Machine-learning estimates, not calculations

At the ML-HSE06 level, Sc replacing a C atom beside an Al atom occupying a Si site in 4H-SiC shows a neutral complex dissociation energy of 1.98 eV.